Predictions of a model fitted to DFT for possibly hypothetical materials (not simulated directly).

ML-r2SCAN0 run on MgTi2O2(PO4)2 (space group P21/c) finished: static relative permittivity = 10.5
ML-HSEsol run on RuSi2O6 (space group C2/c) finished: static relative permittivity = 6.9
ML-r2SCAN and HSE06 run on CuAs6Pd2F14 (space group P21) finished: static relative permittivity = 6.05
ML-r2SCAN+U and HSE06 run on CrPdF6 (space group R-3) finished: static relative permittivity = 5.83
ML-DFT-HSE06 run on Gd3FeO6 (space group Cmc21) finished: static relative permittivity = 15.2
ML-DFT-r2SCAN run on NaPO3 (space group C2/c) finished: static relative permittivity = 5.30
ML-r2SCANh run on CaTiO3 (space group Pna21) finished: static relative permittivity = 92
ML-HSEsol run on CaCd7S8 (space group Cm) finished: static relative permittivity = 8.2
ML-r2SCAN+U and HSE06 run on layered perovskite Rb2NiF4 finished: static relative permittivity = 5.37
ML-DFT-r2SCAN run on Ag2BeSnTe4 (space group I-4) finished: static relative permittivity = 12.6
ML-r2SCAN+U and HSE06 run on C12H18MnO14S2 (space group P-1) finished: static relative permittivity = 4.94
ML-DFT-r2SCAN run on Cu2CdSnS4 (space group I-42m) finished: static relative permittivity = 12.5
ML-DFT-HSE06 run on SrP2N4 (space group P21) finished: static relative permittivity = 10.2
ML-DFT-r2SCAN run on GeNbOI2Cl2F (space group P1) finished: static relative permittivity = 12.4
ML-DFT-r2SCAN run on BiB3O6 (space group P21/c) finished: static relative permittivity = 16.9
ML-DFT-r2SCAN run on Bi2GeO5 (space group Cm) finished: static relative permittivity = 27.8
ML-r2SCAN+U and HSE06 run on cubic Cr3B7O13Br finished: static relative permittivity = 10.4
ML-DFT-r2SCAN run on Li6AlGaN4 (space group P21/c) finished: static relative permittivity = 13.0
ML-r2SCAN+U, with HSE06's ε∞ run on ZrTi2SnO8 (space group C2) finished: static relative permittivity = 37.3
ML-r2SCAN and r2SCAN+rVV10 run on MgIn2SiP4 (space group Pmmn) finished: static relative permittivity = 11.5
ML-DFT-r2SCAN run on SrMn2Sn2Se2O5 (space group P23) finished: static relative permittivity = 12.5
ML-DFT-r2SCAN run on K2CdSiTe4 (space group I-42m) finished: static relative permittivity = 9.7
ML-r2SCAN+U+rVV10 and HSE06 run on FeC2S4·2H2O (space group C2/c) finished: static relative permittivity = 5.55
ML-r2SCAN+U and HSE06 run on K2Na2CoO3 (space group P-1) finished: static relative permittivity = 9.0
ML-PBEsol+U run on CaGaFeSiO6 (space group P42/m) finished: static relative permittivity = 13.2
ML-r2SCAN+U and HSE06 run on ZnInVO4 (space group C2/m) finished: static relative permittivity = 11.3
ML-DFT-r2SCAN run on BeAl15Hf7O36(AsO4) (space group P1) finished: static relative permittivity = 11.6
ML-DFT-r2SCAN run on BiScO3 (space group R3c) finished: static relative permittivity = 35.1
ML-r2SCAN+U and HSE06 run on Li2MnP4O12 (space group P63) finished: static relative permittivity = 6.08
ML-DFT-r2SCAN run on C14H10N2O2 (space group P-1) finished: static relative permittivity = 4.24
ML-DFT-r2SCAN run on Nd2Hf2O5S2 (space group P21/m) finished: static relative permittivity = 15.7
ML-HSEsol run on K2SnP2 (space group Ibam) finished: static relative permittivity = 10.3